Estimated by a model fitted to DFT

TiB(001)/RbF(100) junction
functional: estimated r2SCAN+rVV10
remark: this method failed a lab check: work of separation
work of separation: 0.9 J/m²

Pt(111)/TbMg(111) junction
functional: estimated r2SCAN+rVV10
work of separation: 4.27 J/m²

Cu2GeTe3(121)/BaMg2Sb2(0001) junction
functional: estimated r2SCAN+rVV10
remark: this method failed a lab check: work of separation
work of separation: 0.61 J/m²

SrGd2O4(100)/CdBr2(0001) junction
functional: estimated r2SCAN+rVV10
work of separation: 0.3 J/m²

TiTe2(0001)/ZnGeP2(110) junction
functional: estimated r2SCAN+rVV10
remark: this method failed a lab check: work of separation
work of separation: 0.25 J/m²

Fm-3m Ac(111) on I4/mcm Fe2B(101)
functional: estimated r2SCAN+rVV10
work of separation: 2.74 J/m²

MoN(11-20)/V2AlC(0001) junction
functional: estimated r2SCAN+rVV10
work of separation: 5.16 J/m²

CrB(111)/trigonal SiO2(01-11) junction
functional: estimated r2SCAN+rVV10
remark: this method failed a lab check: work of separation
work of separation: 1.5 J/m²

Pt2B(0001)/Hf3AlN(001) junction
functional: estimated r2SCAN+rVV10
work of separation: 4.36 J/m²

TaRu(101)/Ti8C5(01-12) junction
functional: estimated r2SCAN+rVV10
work of separation: 4.02 J/m²

4H-structured SiC(11−20)–CoAl(110) interface
functional: estimated r2SCAN+rVV10
remark: this method failed its lab check
work of separation: 3.06 J/m²

Fd-3m NdPt2(111) on P-62m Pd2Si(0001)
functional: estimated r2SCAN+rVV10
work of separation: 3.1 J/m²